Crystal, Symmetry, Theory, Result
stannite Cu2CdSnTe4, -, ML-DFT (r2SCAN), average linear thermal expansion coefficient at room temperature 9.3 ppm/K
Nb4Cd3In12As12S5, R3m, "ML-r²SCAN+rVV10, quasi-harmonic to first order", r2SCAN-calculated average linear thermal expansivity at room temperature 5.7 ppm/K
Ru2AlSi, Fm-3m, ML-DFT (r2SCAN), average linear thermal expansion coefficient at room temperature 7.6 ppm/K
Al2Ru6O11, P-3m1, "ML-r²SCAN, quasi-harmonic to first order", r2SCAN-calculated average linear thermal expansivity at room temperature 4.5 ppm/K
KBa2NaOs2O8, P21, "ML-r²SCAN+rVV10, quasi-harmonic to first order", r2SCAN-calculated average linear thermal expansivity at room temperature 13.2 ppm/K
Co6Sn2Ba, Fm-3m, "ML-r²SCAN, quasi-harmonic to first order", r2SCAN-calculated average linear thermal expansivity at room temperature 17.9 ppm/K
Zr15Zn6Cu4O40, P-1, ML-DFT (r2SCAN), average linear thermal expansion coefficient at room temperature 6.9 ppm/K
YCo2Ni2Au8, P-31m, "ML-r²SCAN, quasi-harmonic to first order", r2SCAN-calculated average linear thermal expansivity at room temperature 15.6 ppm/K
C20H8O6, I4_1md, "ML-r²SCAN, quasi-harmonic to first order", r2SCAN-calculated average linear thermal expansivity at room temperature 16.8 ppm/K
NaScSiO4, Cm, "ML-r²SCAN, quasi-harmonic to first order", r2SCAN-calculated average linear thermal expansivity at room temperature 9.5 ppm/K
Y3InTe6, Cmc21, "ML-r²SCAN+rVV10, quasi-harmonic to first order", r2SCAN-calculated average linear thermal expansivity at room temperature 11.2 ppm/K
NbN, P-6m2, ML-DFT (r2SCAN), average linear thermal expansion coefficient at room temperature 4.4 ppm/K